Predictions of a model fitted to DFT for real and hypothetical materials:

* a-Zr-Ca-Cu (23 at.% Ca and 19 at.% Cu, balance Zr): ML-r2SCAN (remark: a learned potential made the glass; the modulus is about 15% above a fully relaxed glass's) Young modulus 42.6 GPa
* monoclinic CoMnO₄ in C2/m, monoclinic, Mn/Co site exchange, charge: 0: ML-r2SCAN+U defect formation energy E_form of a closely spaced antisite pair 0.59 eV
* orthorhombic Sr₃Zr₂In₅Au₅ in Pnma, orthorhombic, (010) facet: ML-r2SCAN+rVV10 electron work function 3.66 eV
* Tl9ZnCu2SiS10 in C2/m, temperature: 300: ML-r2SCAN direction-averaged phonon thermal conductivity of the isotopically pure crystal at room temperature from the Boltzmann transport equation with r2SCAN 0.301 W/(m K)
* trigonal Zn₁₅SnS₁₆ in P3m1, trigonal: ML-r2SCAN+D4 shear modulus G 31.7 GPa
* AcI3 in P-6: ML-r2SCAN+rVV10 electron band mass 0.74 m_e
* LuZr gate on amorphous Al₂O₃: ML-r2SCAN (remark: a learned potential made the glass; this method failed a lab check) metal gate effective work function 3.46 eV
* melt-quenched amorphous Te-Se-Sb (33 at.% Se and 30 at.% Sb, balance Te): ML-r2SCAN+rVV10 (remark: a learned potential made the glass) Young modulus 20.2 GPa